1. Mg₂Ti₃Be₄Si₅ (Cccm): ML-PBEsol bulk modulus 110 GPa
2. Pr₃O₄I (P6₃/m): ML-r²SCAN mean lattice thermal conductivity with one isotope of each element at 300 K by the Boltzmann equation in r2SCAN 3.2 W/(m K)
3. Ba₂ScLaSiO₃(001) slab (P4/nmm): ML-r²SCAN surface energy 0.4 J/m2
4. Zn2SnSiSb4 (I-4): ML-HSE06 predicted band gap 0.7 eV
5. Hf₄ZnSnN₂(10-10) slab (P-6m2): ML-r²SCAN surface energy 1.6 J/m2
6. non-crystalline Ge₃₆Si₁₂S₃₇Te₁₅: ML-r2SCAN+D3 (remark: a learned potential made the glass) predicted gap without tail states 1.5 eV
7. CaZn₅O₆ (Pmn2₁): ML-HSE06 predicted band gap 2.8 eV
8. Ag₂MgSiSe₃S (Cm), Sr substitutional on Ag (Sr(Ag)): ML-HSE06 (remark: further charges may be stable) transition level above valence band (+1/0) 1.9 eV
9. non-crystalline As₁₇Ge₆Se₅₄Te₂₃: ML-r2SCAN+rVV10 (remark: a learned potential made the glass) density 4.7 g/cm³
10. Mg₃Cd₁₂HgCl₃₂ (I4/mmm): ML-r2SCAN+rVV10 hole mass 5 m_e
11. NaTaO₃(120) covered by Cr(110): ML-r2SCAN+rVV10 with HSE06 band edges electron barrier 0.0 eV
12. CdPuF6 (C2/m): ML-r2SCAN and HSE06 static permittivity 7